Machine-learning estimates, not calculations

- zinc-blende GaSb in F-43m, I_Sb-Ti_Ga pair: surrogate HSE06 energy gain upon I_Sb(+2) + Ti_Ga(+1) → I_Sb–Ti_Ga(+3) -0.39 eV
- 3C-SiC in F-43m, nearest-neighbor pair of a tellurium atom occupying a carbon site and substitutional gallium on the carbon sublattice: ML-HSE06 fixed-charge binding energy for Ga_C(-1) + Te_C(+2) → Ga_C–Te_C(+1) 0.77 eV
- CdTe, vacancy-assisted Se on Te sites (with V_Te) [+2], zinc-blende: ML-r2SCAN migration barrier 1.22 eV
- α-Al2O3, Cu substituting Al and migrating via a Al vacancy in the -4 charge state: estimated HSE06 long-range migration barrier 2.28 eV
- silicon, Cu_i-Cu_i complex: ML-estimated HSE06 (remark: shallow levels aren't counted) ε(+2/+1) measured down from the conduction band edge 0.59 eV
- bulk 2H-WSe2, Ta on W's site next to Ta on W's site: surrogate HSE06 binding energy (positive if they attract) (Fermi level at the valence band's top) -0.15 eV
- C in Fd-3m, single Ni interstitial next to one C atom in an interstitial position: surrogate HSE06 defect-pair binding energy for C_i(-1) + Ni_i(-1) → C_i–Ni_i(-2) 2.98 eV
- orthorhombic Si2N2O, Cl on N's site next to interstitial Mn: ML-predicted HSE06 (remark: shallow levels aren't counted) +2/+1 thermodynamic level (from VBM) 2.59 eV
- β-Ga2O3, F_i defect paired with substitutional Al on the Ga site at nearest-neighbour distance: surrogate HSE06 (remark: shallow levels aren't counted) position of the 0/-1 level above the VBM 1.37 eV
- CuAu-type InGaAs2, Zr atom occupying an In site paired with a Co_i interstitial, an ordered alloy: ML-estimated HSE06 binding energy (positive if they attract) (between neutral defects) -0.23 eV
- wurtzite ZnO, Al_Zn-Zn_i complex: estimated HSE06 defect-pair binding energy for Al_Zn(+1) + Zn_i(+2) → Al_Zn–Zn_i(+3) -1.08 eV
- zinc-blende BAs, single In atom replacing B in the first coordination shell of a vacant B site: surrogate HSE06 binding energy for In_B(0) + v_B(-2) → In_B–v_B(-2) 0.76 eV
- garnet Y3Al5O12, interstitial Cr atom in charge state 0: ML-estimated r2SCAN migration energy 0.69 eV
- alpha-quartz GeO2, W on Ge's site next to interstitial Co: ML-estimated HSE06 neutral-state association energy 0.81 eV
- wurtzite GaN, Nb on Ga's site next to Sc on Ga's site: ML-HSE06 binding energy at E_F = the conduction band's bottom 0.22 eV
- YF3 in Pnma, B in interstitial configuration with charge +3, orthorhombic: ML-estimated r2SCAN kinetic barrier to long-range diffusion 0.99 eV